# Output of a DFT surrogate for known or invented materials

We ran ML-r2SCAN+rVV10, quasi-harmonic to first order on BiScS3 (space group P21/m) and found that its r²SCAN orientation-averaged coefficient of linear thermal expansion at 300 K is 10.4 ppm/°C. When HfCoB4 (space group Cmmm) is calculated with ML-r2SCAN, quasi-harmonic to first order, the r²SCAN orientation-averaged coefficient of linear thermal expansion at 300 K is 6.3 ppm/°C. When Hf6AuSn (space group P1) is calculated with ML-r2SCAN, quasi-harmonic to first order, the r²SCAN orientation-averaged coefficient of linear thermal expansion at 300 K is 8.2 ppm/°C. We ran ML-r2SCAN on Ni2B3 (space group P63/mmc) and found that its orientation-averaged linear expansion coefficient α(300 K) is 8.5 ppm/°C. When CoAsO4 (space group I41md) is calculated with ML-r2SCAN+U, the orientation-averaged linear expansion coefficient α(300 K) is 5.4 ppm/°C. When C4H4CuO6 (space group P21212) is calculated with ML-r2SCAN, quasi-harmonic to first order, the r²SCAN orientation-averaged coefficient of linear thermal expansion at 300 K is 13.9 ppm/°C. We ran ML-r2SCAN on pyrochlore iridate Lu2Ir2O7 and found that its orientation-averaged linear expansion coefficient α(300 K) is 7.2 ppm/°C. When Pt2CuZn (space group I4/mmm) is calculated with ML-r2SCAN, quasi-harmonic to first order, the r²SCAN orientation-averaged coefficient of linear thermal expansion at 300 K is 11.6 ppm/°C. We ran ML-r2SCAN on Sr2AgGa3 (space group Fmmm) and found that its orientation-averaged linear expansion coefficient α(300 K) is 16.3 ppm/°C. When Au2Zn (space group Pnma) is calculated with ML-r2SCAN, quasi-harmonic to first order, the r²SCAN orientation-averaged coefficient of linear thermal expansion at 300 K is 19.9 ppm/°C. When Sm2Co5B4 (space group R-3m) is calculated with ML-r2SCAN, quasi-harmonic to first order, the r²SCAN orientation-averaged coefficient of linear thermal expansion at 300 K is 8.4 ppm/°C. We ran ML-r2SCAN, quasi-harmonic to first order on La2Si2O7 (space group C2/m) and found that its r²SCAN orientation-averaged coefficient of linear thermal expansion at 300 K is 1.9 ppm/°C.